Neural-network predictions:

Ba3 Bi6 O16 Si2 [C2], (100)-oriented surface by ML-GGA-PBEsol → surface energy γ 0.54 J/m2